| compound | symmetry | method | result |
|---|---|---|---|
| Sb₂Sr₂Zn | #14 | ML-r2SCAN+rVV10 | hole mass (along c) 0.51 m_e |
| MgNi₃O₇ | #148 | ML-r2SCAN+U | reflectance below the gap 0.223 |